Surrogate-model predictions for real and hypothetical materials

According to an ML model of a learned potential, amorphous Si0.55La0.45O1.78 has a specific mass of 4.31 g/cm3.
At the ML-hybrid DFT (HSE06) level, Cd4AsCl5 [P3m1] shows an estimated band gap of 2.22 eV.
According to ML-hybrid DFT (HSE06), the SnB4Te7(212) surface [#2] (from the bulk band edges) has an ionization potential (IP) of 5.00 eV.
According to ML-HSE06 on a learned potential's paths, O diffusion via vacancies in ScAlO3 (scandium orthoaluminate) [#155] (ion charge: -2, path: the easiest) has a migration barrier Em of 0.96 eV.
At the ML-r²SCAN+rVV10 with HSE06 band edges level, a ZnO (10-10) [P63mc]/Ca2Ta2O7 (110) [Fd-3m] stack shows a valence band offset (ZnO relative to Ca2Ta2O7) of -0.70 eV.
At the ML-DFT (r2SCAN) level, the Sc2Nb15Zn5Ga4Pd4(001) surface [#111] shows a surface formation energy of 1.77 J/m2.
At the ML-DFT (r2SCAN) level, K3Al3CdSi4As6P2 [P-1] shows an estimated band gap of 1.64 eV.
At the ML-r²SCAN with HSE06 band edges level, an Ag(i) center in Y2O3 (yttrium(III) oxide) [#62] (at the chemical potential limit most favorable to the defect) (remark: further charges may be stable) shows a formation energy with the Fermi level at midgap of 4.37 eV.
According to ML-DFT (r2SCAN), the sodium zirconium silicide NaZrSi4 [#2] has a modulus of rigidity (G) of 39.9 GPa.
At the ML-r²SCAN+rVV10 level, Au (111)/1L WSSe (S side down) shows an unrelaxed work of adhesion of 0.59 J/m2.
At the ML-r²SCAN+rVV10 level, amorphous In0.49Al0.26Hf0.18W0.07O1.7 (remark: a learned potential made the glass) shows a gravimetric density of 6.65 g/cm3.
According to ML-DFT (r2SCAN), the IrSbF6(010) surface [#2] has a surface formation energy of 0.19 J/m2.